At the ML-r²SCAN level, Na2SrP4O12 (space group P4/nbm) shows an electronic permittivity of 2.5.